Neural-network predictions.

ML-r2SCAN meta-GGA predicts that NiTa₄S₈ (nickel tantalum sulfide) [P6₃/mmc] has a magnon bandwidth of 77 meV.